Predictions of a model fitted to DFT for materials that may not exist (not simulated directly):

With ML-r²SCAN with HSE06 band edges, we obtain for Dy on β-Ga2O3(001) (remark: this method failed a lab check; 4f levels left out) a Schottky barrier height for electrons of -0.06 eV.
With ML-HSE, we obtain for La4AuTe2Se in P2/m an estimated band gap of 0.00 eV.
Calculations on the (201) NbZr8N8 surface in Cmmm with ML-r²SCAN yield an electron work function of 2.28 eV.
Calculations on the CoSi2(111)/ML h-BN junction with ML-r²SCAN+rVV10 with HSE06 band edges (remark: this method failed a lab check) yield a Schottky barrier height for electrons of 3.82 eV.
With ML-r²SCAN, we obtain for Y2NiIrIn4 in Amm2 a plasma frequency of 3.81 eV.
Calculations on a dilute As solute in Rh in Fm-3m with ML-r²SCAN yield a solution energy E_sol (elemental solute reference) of -0.21 eV.
With ML-r²SCAN, we obtain for SnCu4S3O15 in Amm2 (remark: without LO-TO splitting) a highest Γ-point phonon frequency of 1208 1/cm.
With ML-r²SCAN, we obtain for Au4Cu2Co3 in C2/m a plasma frequency of 5.39 eV.
With ML-DD-RSH-CAM, we obtain for Se on Mg's site in MgGe3Se4 in P-4m2 (remark: further charges may be stable) a transition level ε(1+/0) measured from the VBM of 0.12 eV.
With ML-r²SCAN, we obtain for the (120) Sn2Co5Y surface in Pmn21 an electron work function of 4.03 eV.
With ML-r²SCAN with HSE06 band edges, we obtain for Cu on Pb's site in Ca2Pb in Pnma (in the growth that favours it most) (remark: further charges may be stable) a defect formation energy E^f for a mid-gap Fermi level of 0.62 eV.
Calculations on V2ZrSe4 in Cm with ML-r²SCANh yield a static dielectric constant ε_0 of 15.8.
Calculations on the (114) Ga3AgP2S2 surface in P-4m2 (from the bulk band edges) with ML-HSE yield an IP of 5.84 eV.
Calculations on SrZrO3/SrGe0.25Ti0.75O3, pseudomorphic on LaInO3(001) with an ML model of a dielectric-dependent hybrid + spin-orbit coupling (remark: this method failed a lab check) yield a valence band offset (SrZrO3 relative to SrTi0.75Ge0.25O3) of -0.89 eV.
With ML-r²SCAN, we obtain for dilute-limit Ge incorporation in bcc niobium a solution energy E_sol (elemental solute reference) of -1.02 eV.
With ML-r²SCAN+rVV10, we obtain for amorphous Ti-Li-Y-O (cation ratio Ti:Li:Y = 64:25:11) (remark: a learned potential made the glass) an energy of formation ΔE_f of -3.25 eV/atom.
Calculations on Au2Pt7AgCu8Ti in Immm with ML-r²SCAN yield a ΔE_f of -0.25 eV/atom.
With ML-r²SCAN+rVV10 with HSE06 band edges, we obtain for the P4/nmm ZrSiSe(001)/Fm-3m Xe(111) contact (remark: this method failed a lab check) a Schottky barrier height for electrons of 3.81 eV.
With ML-r²SCAN+U, we obtain for Cu2Y2O7 in Fd-3m (temp. 300 K) a lattice thermal conductivity κ_pure of isotopically pure material of 4.7 W/mK.
With ML-r²SCAN+U+rVV10, we obtain for Al2Mn2Co5Cs2O14 in P-1 a bulk modulus B_0 of 74 GPa.
Calculations on TiRh3 on AlN(0001) with ML-r²SCAN with HSE06 band edges (remark: this method failed a lab check) yield a Schottky barrier height for electrons of 3.20 eV.
Calculations on the (113) Pd6VSi surface in P4/mmm with ML-GGA-PBEsol yield an electron work function of 4.86 eV.
With ML-r²SCAN, we obtain for MgScO4Al in Amm2 a high-frequency dielectric constant ε_∞ (r2SCAN) of 3.52.
Calculations on amorphous (Al0.63Lu0.23Y0.14)2O3 with ML-r²SCAN+rVV10 (remark: a learned potential made the glass) yield a mass per unit volume of 5.06 g cm⁻³.
With ML-r²SCAN with HSE06 band edges, we obtain for the Zr3Ir/AlGaN2(10-10) metal-semiconductor junction (remark: this method failed a lab check) a Schottky barrier height for electrons of 1.63 eV.
With ML-r²SCAN, we obtain for Be3Pd3Ni2 in P4/mmm an estimated band gap of 0.00 eV.
With ML-r²SCAN+rVV10, we obtain for Fm-3m MgS(100) on Pnnm Pd2B(010) (remark: this method failed a lab check) an interface separation energy of 1.03 J/m².
Calculations on As5H6N2OSe in P21/c with ML-HSE yield an estimated band gap of 2.49 eV.
With ML-r²SCAN, we obtain for the (001) GaRh3V12 surface in Pmmm an electron work function of 4.25 eV.
Calculations on Sr0.5Pb0.5Zr0.75Sn0.25O3/Na0.5K0.5TaO3, pseudomorphic on PrScO3(001) with an ML model of a dielectric-dependent hybrid + spin-orbit coupling (remark: this method failed a lab check) yield a conduction band offset (K0.5Na0.5TaO3 relative to Sr0.5Pb0.5Zr0.75Sn0.25O3) of -1.35 eV.
Calculations on (Sc,Ga)O_x-inserted amorphous SiO2/HfO2 (inserted cations: 50% Sc, 50% Ga) with ML-r²SCAN (remark: a learned potential made the glass; this method failed a lab check; the HfO2 is largely crystalline) yield a threshold voltage shift ΔV_th of -0.032 V.
With ML-r²SCAN, we obtain for Ca6AlAg3Au2 in C2/c a plasma frequency of 3.20 eV.